All results below come from a machine-learned surrogate that estimates what the named method would give; none is a calculation or measurement. Some random noise has been added.

What does estimated r2SCAN give for the separation energy per unit area (after relaxation, impurity kept on the side that minimizes the energy) of Au(001) deposited over Si impurities at 8.2e14 cm⁻² on ζ-Fe2N-type W2C(101) (remark: not checked against measurements)? 1.8 J/m².
The value we adopt for the estimated HSE06 interstitial detachment energy (cost of moving the added interstitial far from the cluster, all species neutral) of the complex formed when an extra N atom between lattice sites joins a monovacancy with three Mg substituted in its first shell in silicon is about 3.8 eV.
Our estimated r2SCAN estimate of the best-site segregation energy (interface minus semiconductor interior) for B occupying one Si site located at the SiGe(110)/V boundary (remark: an idealized interface) is -0.7 eV.
Modelling a single Co atom replacing B and one Sc atom in an interstitial position on neighbouring sites in BN (F-43m) with estimated HSE06, one finds that the neutral-state binding energy is 5.0 eV.
In the case of a layer of TiAl(101) on a substrate of YF3(010) (β-YF3 structure) with S at 8.1 atoms per nm² sandwiched between them (remark: this method failed a lab check: a work of adhesion's change between two substrates), the film-substrate work of separation (including relaxation, with the impurity remaining on the surface where it is more stable) from estimated r2SCAN+rVV10 is 0.47 J/m².
The pair binding energy obtained with estimated HSE06 for the nearest-neighbour configuration of one C atom in place of a host O atom and interstitial Mn in fluorite CeO2 (remark: all defects neutral) is 3.4 eV.
Result for P occupying one As site and Mo on the In sublattice on neighbouring sites in In0.5Ga0.5As, with In and Ga in alternate (001) planes (the real alloy is mostly random) (remark: all defects neutral), estimated HSE06 level, defect-pair binding energy: 0.3 eV.
Within estimated HSE06, the neutral complex binding energy for the nearest-neighbour pair of W at an interstitial site and O at an interstitial site in SiGe, ordered as zinc blende (the real alloy is random) comes to 0.56 eV.
For a system consisting of the first-neighbour pair formed by a single Ta interstitial and a single Mo interstitial in GeO2 (P3121), the estimated HSE06 neutral complex binding energy is about 0.7 eV.
For a system consisting of Pt substituting for Si in the first coordination shell of the Co_Si substitutional defect in 4H-SiC, the estimated HSE06 neutral-state binding energy is 1.64 eV.
For one Na atom in an interstitial position at the plane of contact between PdTe and Si(111) (remark: an idealized interface), the estimated r2SCAN best-site segregation energy is -2.5 eV.
Estimated r2SCAN | the Zr5Ge3/Si(001) interface with one Cu atom in an interstitial position (remark: an idealized interface) | segregation energy (dopant energy at the best interface site minus that inside the semiconductor) | -3.6 eV
For Cu(111)/baddeleyite-type HfO2(111) with 10.3 atoms/nm² of B between film and substrate (remark: not checked against measurements), the separation energy per unit area (after relaxation, impurity kept on the side that minimizes the energy) expected from estimated r2SCAN is 0.62 J/m2.
The neutral-interstitial binding energy that estimated HSE06 assigns to the complex formed when an extra Li atom between lattice sites joins a cluster of two Sn substituted next to a vacancy in germanium is 1.3 eV.
The predicted pair binding energy for a single Ni interstitial paired with one Zr atom in an interstitial position at nearest-neighbour distance in Ge (remark: all defects neutral), using estimated HSE06, is 1.1 eV.
Method: estimated HSE06; property: incremental interstitial binding energy; structure: interstitial Cr held at a monovacancy with two Sn substituted in its first shell in Ge (remark: all defects neutral); value: 2.20 eV.
Based on estimated HSE06, the neutral binding energy (referenced to the two isolated neutral defects, positive if pairing is favoured) for a defect pair in Y2O3 with F substituting for O next to C at a site normally held by O is estimated at 3.7 eV.
